Surrogate-model predictions for known or invented materials:

[ML-HSE06] BaCa6O(PO4)4 [Pm, #6]: estimated band-gap energy = 6.15 eV
[ML-r²SCAN] Na5Se4 [P21/c], Na and Se on each other's sites, charge: 0: formation energy of a close antisite pair = 2.14 eV
[ML-r²SCAN] CdHf2O5 [Cc, #9]: hole effective mass mp* = 3.5 m_0
[ML-r²SCAN] InW4 [R-3m, #166], (0001) slab: surface formation energy = 0.72 J m⁻²
[ML-r²SCAN] Sc2CoRu [Fm-3m, #225]: estimated band-gap energy = 0.00 eV
[ML-HSE06] Si6H8P4 [Pna21]: estimated band-gap energy = 3.05 eV
[ML-r2SCAN+rVV10] Pd(111)/cubic La2O3(110) interface (remark: this method failed a lab check): work of interfacial separation = 1.31 J m⁻²
[ML-HSE06] Y10Lu5InO24 [C2, #5]: optical dielectric constant = 3.59
[ML-r²SCAN] HfMgPbC [F-43m, #216]: elastic shear modulus = 42.4 GPa
[ML-r²SCAN] Be3Sc gate electrode on amorphous ZrO2 (remark: a learned potential made the glass; this method failed a lab check): Φm,eff = 3.64 eV
[ML-r2SCAN+rVV10] Cu(110)/tetragonal BaTiO3(110) interface (remark: this method failed a lab check): work of interfacial separation = 1.21 J m⁻²
[ML-r²SCAN] a-Sb31Se34Si28Te7 (remark: a learned potential made the glass): static dielectric constant = 15.6